However they are worded, all statements below give machine-learned estimates of the named method's results, not calculations or measurements. Some random noise has been added.

In ML-predicted hybrid DFT (HSE06), the binding energy (positive if they attract) (between neutral defects) associated with a phosphorus–hafnium defect pair (P_Si–Hfᵢ) in hafnon (hafnium orthosilicate) is about 1.3 eV.
The ML-predicted hybrid DFT (HSE06) binding energy for neutral pair from neutral constituents (positive = bound) for the B-N pair (B_N–N_i) in sinoite (Si2N2O) is 4.26 eV.
ML-predicted hybrid DFT (HSE06) puts the pair binding energy for W on the Mo sublattice adjacent to a single Fe adatom in MoSe₂ monolayer (remark: all defects neutral) at about 0.87 eV.
The ML-predicted hybrid DFT (HSE06) functional places the E$_{bind}$ for neutral defects (positive if bound) for a vacancy of In next to Ca on In's site in zinc-blende InP (F-43m) at about 0.8 eV.
The value we adopt for the ML-predicted hybrid DFT (HSE06) binding energy (positive if they attract) (between neutral defects) of the C-C pair (C(i)–C(O)) in alpha-quartz SiO2 (P3_221) is about 4.1 eV.
The binding energy (positive if they attract) (between neutral defects) obtained with ML-predicted hybrid DFT (HSE06) for Br on O's site next to Fe on In's site in bixbyite In2O3 (Ia-3) is 0.99 eV.
ML-predicted hybrid DFT (HSE06) predicts the E_b (neutral defects, energy cost of separating the pair) for S_i–B_i in cassiterite (tin dioxide) to be 1.65 eV.
When Sc_i-Si_O in hexagonal La2O3 (P-3m1) is treated with ML-predicted hybrid DFT (HSE06), the E_b (neutral defects, positive = bound) is 3.0 eV.
Modelling W at a site normally held by Mo adjacent to Zr substituting for Mo in MoS₂ monolayer with ML-predicted hybrid DFT (HSE06), one finds that the pair binding energy (energy of the isolated neutral defects minus that of the neutral pair) is about 0.54 eV.
For the nearest-neighbour pair of substitutional N on the Se site and an extra Cl atom on the monolayer in WSe₂ monolayer, we find the ML-predicted hybrid DFT (HSE06) neutral-pair binding energy (positive when the pair is more stable than its separate neutral parts) to be 0.94 eV.
Within the ML-predicted hybrid DFT (HSE06) approximation, the E_b (positive if bound) for neutral pair from neutral constituents for the F_O–Li_i pair in cuprite (copper(I) oxide) takes the value 2.2 eV.
We report the ML-predicted hybrid DFT (HSE06) complex binding energy for neutral defects (energy cost of separating the pair) for the Hfᵢ–Agᵢ center in beta-Ga₂O₃ as -0.8 eV.
The ML-predicted hybrid DFT (HSE06) data give the E_b for neutral defects (positive if bound) for the O_N–P_N center in aluminum nitride (AlN) as 0.7 eV.
The ML-predicted hybrid DFT (HSE06) complex binding energy for neutral pair from neutral constituents (positive if bound) for the Cr_Si-Fe_i associate in alpha-quartz O2Si (P3221, trigonal) is about 5.2 eV.
